At the ML-r²SCAN+rVV10 level, glassy Sc2O3-HfO2-TiO2-GeO2 (32.4 mol% HfO2, 18.3 mol% TiO2 and 8.5 mol% GeO2, balance Sc2O3) (remark: a learned potential made the glass) shows a modulus of elasticity of 136 GPa. According to ML-r²SCAN+rVV10, amorphous Ti38Cu35La16Al11 oxide (remark: a learned potential made the glass) has a modulus of elasticity of 101 GPa. At the ML-r²SCAN+rVV10 level, glassy ZrO2-Ta2O5-HfO2 (37.1 mol% HfO2 and 19.8 mol% Ta2O5, balance ZrO2) (remark: a learned potential made the glass) shows a modulus of elasticity of 125 GPa. According to ML-r²SCAN+rVV10, glassy Mg28Se28Ge22S22 (remark: a learned potential made the glass) has a modulus of elasticity of 42.8 GPa. At the ML-r²SCAN+rVV10 level, glassy ZnO-P2O5-CaO (14.8 mol% CaO and 13.6 mol% P2O5, balance ZnO) (remark: a learned potential made the glass) shows a modulus of elasticity of 74 GPa. At the ML-DFT (r2SCAN) level, melt-quenched amorphous Mg68Si16Ta16 (remark: a learned potential made the glass; the modulus is about 15% above a fully relaxed glass's) shows a modulus of elasticity of 65 GPa. According to ML-r²SCAN+rVV10, glassy Ga2O3-In2O3-SnO2-ZnO (25.9 mol% In2O3, 9.3 mol% SnO2 and 5.6 mol% ZnO, balance Ga2O3) (remark: a learned potential made the glass) has a modulus of elasticity of 116 GPa. According to ML-DFT (r2SCAN), melt-quenched amorphous Ni53Fe24B23 (remark: a learned potential made the glass; the modulus is about 15% above a fully relaxed glass's) has a modulus of elasticity of 150 GPa. According to ML-r²SCAN+rVV10, glassy PbO-Al2O3-Nb2O5-SiO2 (17.2 mol% SiO2, 11.7 mol% Al2O3 and 11 mol% Nb2O5, balance PbO) (remark: a learned potential made the glass) has a modulus of elasticity of 45.0 GPa. At the ML-DFT (r2SCAN) level, amorphous Mo65Te35 (remark: a learned potential made the glass; the modulus is about 15% above a fully relaxed glass's) shows a modulus of elasticity of 70 GPa. At the ML-r²SCAN+rVV10 level, amorphous Ni97Ba3 oxynitride with 19% N (remark: a learned potential made the glass) shows a modulus of elasticity of 97 GPa. At the ML-r²SCAN+rVV10 level, glassy Ta2O5-Ga2O3-TiO2 (33.3 mol% Ga2O3 and 33.3 mol% TiO2, balance Ta2O5) (remark: a learned potential made the glass) shows a modulus of elasticity of 95 GPa.